Rh2ZrS5 (P41, #76); ML-r²SCAN+rVV10; hole effective mass 1.75 m0
Cd2YRuO6 (P21/c, #14); ML-r²SCAN; hole effective mass 3.7 m0
NaGe2N3 (Cmc21, #36); ML-r²SCAN, averaged at 300 K, over all directions; average effective mass of holes 2.19 m0
In3AsSe2Te (Pmn21); ML-HSE06 with spin-orbit coupling where it matters, averaged at 300 K, over all directions; average hole effective mass (HSE06) 0.57 m0
H2MgTiSe4 (I-4, #82); ML-r²SCAN+rVV10; hole effective mass 1.43 m0
C2F7N7 (Cccm, #66); ML-r²SCAN+rVV10; hole effective mass 10.3 m0
HfAs2O7 (P212121, #19); ML-r²SCAN; hole effective mass 10.5 m0
Ca2Pa2GeN2O6 (Cm, #8); ML-r²SCAN; hole effective mass 2.18 m0
Li4CrSnO6 (P-1); ML-r²SCAN+U; hole effective mass 5.9 m0
C10H16NiO10 (P-1, #2); ML-r²SCAN+U+rVV10; hole effective mass 7.8 m0
BaCr2O4 (Fd-3m, #227); ML-r²SCAN; hole effective mass 5.8 m0
Ra4Sr2Cu3O9 (P2/c, #13); ML-r²SCAN+rVV10, averaged at 300 K; average effective mass of holes 1.94 m0